# Predictions of a model fitted to DFT for known or invented materials (not calculations)

Ba7SiH24W3 [P41]
functional: ML-DFT-r2SCAN
predicted band gap: 1.03 eV

TaSn2 deposited on Si (110), with interfacial W
functional: ML-r2SCAN with HSE06 band edges
remark: this method failed a lab check
electron barrier height: 0.52 eV